# Machine-learning estimates for possibly hypothetical materials (not calculations)

We ran ML-r²SCAN on MgScAlCu3MoO10 in P-1 and found that its static relative permittivity is 25.3.

When Sc$_5$Al$_4$In$_3$O$_{17}$ in P$\bar{4}$2$_1$m, tetragonal is calculated with ML-r2SCAN and HSE06, the static relative permittivity is 22.1.

When In$_2$SbP in P$\bar{4}$m2, tetragonal is calculated with ML-HSE06, the static relative permittivity is 14.5.

When InPO$_4$ in I4$_1$/amd, tetragonal is calculated with ML-r²SCAN, the static relative permittivity is 9.1.

We ran ML-r2SCAN+U and HSE06 on HfMn$_2$ZnCoF$_{12}$ in P$\bar{1}$, triclinic and found that its static relative permittivity is 7.4.

When CrK2O4Rb in P2_1/m is calculated with ML-r2SCAN+U, with HSE06's ε∞, the static relative permittivity is 8.1.

When Na2Li2Ru2OF10 in Pmn21 is calculated with ML-r2SCAN and r2SCAN+rVV10, the static relative permittivity is 6.7.

When HfTaO$_3$N in P2$_1$/c, monoclinic is calculated with ML-r2SCANh, the static relative permittivity is 25.7.

When KCuIn$_2$S$_4$ in R3m, rhombohedral is calculated with ML-r2SCAN and r2SCAN+rVV10, the static relative permittivity is 13.5.

We ran ML-HSE06 on Tb(SO$_4$)(OH) in P2$_1$/c, monoclinic and found that its static relative permittivity is 8.8.

We ran ML-r2SCAN+U and HSE06 on MgF$_2$ in P4$_2$/mnm, tetragonal and found that its static relative permittivity is 5.08.

When NbAs4O8F in P4mm is calculated with ML-HSE06, the static relative permittivity is 8.1.

We ran ML-HSE06 on SbB$_{15}$Se$_{16}$ in Cm, monoclinic and found that its static relative permittivity is 8.4.

When BaSr$_2$AlO$_4$F in I4/mcm, tetragonal is calculated with ML-r²SCAN, the static relative permittivity is 13.7.

When Cu2TiSiSe4 in Pmn21 is calculated with ML-r2SCAN and HSE06, the static relative permittivity is 11.2.

We ran ML-r2SCAN+U on RhAl3O6 in R3 and found that its static relative permittivity is 10.1.

We ran ML-r2SCAN and r2SCAN+rVV10 on Ba2SiTe2S2 in P21/m and found that its static relative permittivity is 10.9.

We ran ML-r²SCAN on Sr$_2$YBiO$_6$ in P2$_1$/c, monoclinic and found that its static relative permittivity is 18.3.

When Ba$_6$Sr$_3$Mg$_{15}$Sc$_2$Sb$_{18}$ in P$\bar{1}$, triclinic is calculated with ML-r2SCAN and r2SCAN+rVV10, the static relative permittivity is 18.1.

We ran ML-r²SCAN on ZnMoO$_4$·H$_2$O in P$\bar{1}$, triclinic and found that its static relative permittivity is 8.0.

We ran ML-r2SCAN+U, with HSE06's ε∞ on Li6Ti3MnCd2Sn6S24 in P-1 and found that its static relative permittivity is 16.4.

We ran ML-r2SCANh on In$_2$BP$_3$O$_{12}$ in P6$_3$/m, hexagonal and found that its static relative permittivity is 5.94.

We ran ML-r²SCAN on BaPbGeO$_4$ in P2$_1$2$_1$2$_1$, orthorhombic and found that its static relative permittivity is 15.7.

We ran ML-r2SCAN+U and HSE06 on SrLa2MnO6 in P-1 and found that its static relative permittivity is 24.8.